Estimates, from a fitted model

Columns: ML-estimated Debye temperature θ_D [kelvin]; ML-estimated formation enthalpy [eV/atom]; ML-estimated microhardness [GPa]
hexagonal KAu2Sn9 (space group P6/mmm, no. 191) 160 -0.17 1.55
Sn0.12H1.88 180 0.20 0.69
GdRu4Bi12 170 -0.13 2.10
Mo5GeB2 480 -0.36 15.9
AgInNi2 280 -0.08 2.84
KNi1.8Pt0.2As2 210 -0.43 2.73
Zr3Ir4 250 -0.84 9.1
SrBe2Sb2 300 -0.46 4.10
Lu2Co2Ga 260 -0.45 6.2
Zr0.84F0.16 270 -0.88 3.58
Sr3Ge4Pd4 260 -0.76 4.38
LaPdPb 200 -0.82 3.18
EuPdAs2 230 -0.90 3.52
SrAl0.96Ga0.04Ge 250 -0.55 3.30
Ni2Rh 450 -0.01 1.30
Nb0.73Hf0.27 210 -0.06 2.10
ErTiSbO6 490 -2.88 8.0
LaHg13 100 -0.13 0.83
Ce2Mo3Si5 380 -0.66 8.7
Ir0.58Rh0.36Te1.94S0.06 220 -0.36 2.97
SrCo2 240 0.11 2.89
Mo5P1.28B1.72 (space group I4/mcm) 480 -0.42 14.8
SmS3 270 -1.57 3.00
CrSCl 300 -1.16 2.86